A fitted model's guesses for possibly hypothetical materials (not calculations):

Crystal, Symmetry, System, Theory, Remark, Charge-state transition level (0/+1) referenced to the VBM [eV]
NaPrTe2, Fd-3m, Pr-site Hf (HfPr), ML-DD-RSH-CAM, further charges may be stable; 4f levels left out, 1.75
Sc5Sb3O12, I-43m, O vacancy defect (VO), ML-DD-RSH-CAM, further charges may be stable, 2.98